crystal	symmetry	case	functional	remark	result
cubic YPd₃(110) contact on wurtz-stannite Cu₂MgSiSe₄(010)	-	-	ML-r2SCAN+rVV10 with HSE06 band edges	this method failed a lab check	n-type Schottky barrier height 1.11 eV
CdSb₂As₃P	#14	-	ML-r²SCAN	-	formation energy -0.01 eV atom⁻¹
Pr₂Au₂Sn₃	#63	-	ML-r²SCAN	-	ρ(300 K) 64 micro-ohm cm
Ag₂CoZr₂Se₆	#13	-	ML-HSE06	-	predicted energy gap 1.19 eV
KIrPtSiAs (001) surface	#44	-	ML-r²SCAN	-	surface energy per unit area 0.34 J m⁻²
Nb	P6/mmm	dilute Ge solute	ML-r²SCAN	-	E_sol relative to the pure solute element -1.10 eV
Sc3Mn4Al	I4/mmm	(100) surface	ML-RPBE	-	E_ad of H using RPBE -0.80 eV
TiAl(101)/B-ended ZrB₂(0001) stack	-	-	ML-r2SCAN+rVV10	this method failed a lab check	work of separation (WoS) 5.51 J m⁻²
CoSO₃·H₂O	#14	-	ML-HSE06	-	electronic part of the relative permittivity (ε_el) 2.85
SrZrO₃/PbSnO₃ heterostructure on LaScO₃(001)	-	-	an ML model of a dielectric-dependent hybrid+SOC	this method failed a lab check	valence band step from the second layer to the first layer -1.03 eV
GaAs	#186	Ga on the As site	ML-HSE06	further charges may be stable	(0/−) acceptor level above the valence band 0.33 eV
BaCuPd₂F₈	#2	-	ML-r²SCAN	without LO-TO splitting	maximum zone-center phonon frequency (no LO-TO splitting) 529 cm-1
Mg₁₀ZnCoSi₇ (111) surface	#123	-	ML-r²SCAN	-	WF 3.73 eV
Sn5Br8N2	P21/c	-	ML-r2SCAN+rVV10	-	valence-band hole effective mass 2.44 m_e
LuZr₂NbO₈ (311̄) surface	#5	-	ML-r²SCAN	-	valence band maximum below the vacuum level 7.01 eV
Mg8Pt2Au	C2/m	-	ML-r²SCAN	-	formation energy -0.54 eV atom⁻¹